Rough figures, taken from calculations and perturbed at random

approximate HSE run on monoclinic hafnium dioxide, nearest-neighbor Nb_Hf–N_i pair (remark: Nb_Hf–N_i(-3) can rearrange into a lower defect; Nb_Hf–N_i can rearrange into a lower defect) finished: (4−/3−) level's depth below the conduction band minimum = -0.04 eV
approximate HSE run on ordered Hf0.5Zr0.5O2 (#7), nearest-neighbor La_Hf–Ti_Hf pair, ordered arrangement of the alloy atoms (remark: the host may rearrange around La_Hf–Ti_Hf(+1)) finished: (0/+) level's depth below the conduction band minimum = 5.41 eV